Compound  Functional  Valence offset (film less substrate) [eV]
K2Te(110) (Fm-3m)/BiOBr(001) (P4/nmm) heterointerface  ML-r2SCAN+rVV10 with HSE06 band edges  2.72
Bi2Te2Se(0001) (R-3m)/BeO(0001)A (P63mc) heterointerface  ML-r2SCAN+rVV10 with HSE06 band edges  2.67
AlF3(10-11) (R-3c)/ZnSiAs2(101) (I-42d) heterointerface, coincidence cell 2  ML-r2SCAN+rVV10 with HSE06 band edges  -6.93
LiF(100) (Fm-3m)/KZnF3(110) (Pm-3m) heterointerface  ML-r2SCAN+rVV10 with HSE06 band edges  -0.67
CdSnP2(110) (I-42d)/InSb(110) (F-43m) heterointerface  ML-r2SCAN+rVV10 with HSE06 band edges  -0.55
Cu2ZnSiS4(010) (Pmn21)/TeO2(110) (P41212) heterointerface  ML-r2SCAN+rVV10 with HSE06 band edges  1.19
Ca2ZnN2(001) (I4/mmm)/ZnTiO3(0001) (R-3) heterointerface  ML-r2SCAN+rVV10 with HSE06 band edges  3.61
CrSi2(10-10) (P6222)/OsAl2(001) (I4/mmm) heterointerface  ML-r2SCAN+rVV10 with HSE06 band edges  0.35